{"formula": "TlLa₂AgS₄", "sg": "#63", "xc": "ML-r2SCAN+rVV10", "mean κ_lat at 300 K with no phonon–isotope scattering (r2SCAN phonon BTE) [W/(m·K)]": 1.00}
{"formula": "Sn(SO₃)₂", "sg": "#14", "case": "absolute temperature 300 K", "xc": "ML-r2SCAN", "kL (no isotope scattering) [W/(m·K)]": 2.26}
{"formula": "Yb(OH)2Cl", "sg": "P21/m", "case": "at 300 K", "xc": "ML-r2SCAN", "kL (no isotope scattering) [W/(m·K)]": 4.8}
{"formula": "Ag₆NiF₈", "sg": "#148", "case": "absolute temperature 300 K", "xc": "ML-r2SCAN+U", "kL (no isotope scattering) [W/(m·K)]": 0.89}
{"formula": "SrBa2Lu6O12", "sg": "P-6", "xc": "ML-r2SCAN", "mean κ_lat at 300 K with no phonon–isotope scattering (r2SCAN phonon BTE) [W/(m·K)]": 3.14}
{"formula": "MgCd₂ZnS₄", "sg": "#82", "xc": "ML-r2SCAN+rVV10", "mean κ_lat at 300 K with no phonon–isotope scattering (r2SCAN phonon BTE) [W/(m·K)]": 7.9}
{"formula": "YEr₉Sc₃Bi₃Te₁₈Se₆", "sg": "#15", "xc": "ML-r2SCAN+rVV10", "mean κ_lat at 300 K with no phonon–isotope scattering (r2SCAN phonon BTE) [W/(m·K)]": 1.26}
{"formula": "Co₃(TeO₃)₂Br₂", "sg": "#12", "case": "absolute temperature 300 K", "xc": "ML-r2SCAN+rVV10", "kL (no isotope scattering) [W/(m·K)]": 2.28}
{"formula": "NaFe₃O₅", "sg": "#115", "case": "absolute temperature 300 K", "xc": "ML-r2SCAN+U", "kL (no isotope scattering) [W/(m·K)]": 6.4}
{"formula": "Ba₁₆Hf₁₅TeO₄₈", "sg": "#160", "case": "absolute temperature 300 K", "xc": "ML-r2SCAN", "kL (no isotope scattering) [W/(m·K)]": 2.69}
{"formula": "Ca₂Ag₃RuO₆", "sg": "#12", "xc": "ML-r2SCAN", "mean κ_lat at 300 K with no phonon–isotope scattering (r2SCAN phonon BTE) [W/(m·K)]": 7.9}
{"formula": "BeSnAs₂", "sg": "#122", "case": "temperature: 300", "xc": "ML-r2SCAN+rVV10", "mean κ_lat at 300 K with no phonon–isotope scattering (r2SCAN phonon BTE) [W/(m·K)]": 28.4}